Ba2TcIrO6 (No. 166), (10-11) surface
functional: ML-r2SCAN
ionization potential: 2.75 eV

C22H22O4 (No. 2), (012) surface
functional: ML-r2SCAN+rVV10
ionization potential: 5.47 eV

VO(SbO4) (No. 135), (110) surface
functional: ML-r2SCAN+rVV10
ionization potential: 8.85 eV

LaTi3O6 (No. 15), (11-1) surface
functional: ML-r2SCAN+U
ionization potential: 3.43 eV

BaLiMg6Sb2As3 (No. 4), (10-1) surface
functional: ML-r2SCAN
ionization potential: 3.83 eV

CaPtO3 (No. 148), (0001) surface
functional: ML-r2SCAN
ionization potential: 3.11 eV

SbPSe3 (Pnma), (001) surface
functional: ML-r2SCAN+D4
ionization potential: 5.24 eV

O (I41/acd), (310) surface
functional: ML-r2SCAN+D4
ionization potential: 6.47 eV

CaHf2SnS6 (No. 12), (001) surface
functional: ML-r2SCAN+rVV10
ionization potential: 5.38 eV

KAl2GeAs (No. 156), (11-20) surface
functional: ML-r2SCAN+rVV10
ionization potential: 3.78 eV

AgHgInTe3 (No. 9), (010) surface
functional: ML-r2SCAN+rVV10
ionization potential: 5.20 eV

AlAsSe2S2 (C2), (301) surface
functional: ML-r2SCAN
ionization potential: 6.08 eV

CuMgCoO3 (No. 14), (11-1) surface
functional: ML-r2SCAN+U
ionization potential: 4.79 eV

Na2Sc7Zn11In7S33 (No. 109), (100) surface
functional: ML-r2SCAN+rVV10
ionization potential: 5.97 eV

La2SiO5 (No. 15), (100) surface
functional: ML-r2SCAN+rVV10
ionization potential: 5.45 eV

Fr3BSb2 (No. 71), (001) surface
functional: ML-r2SCAN+rVV10
ionization potential: 2.27 eV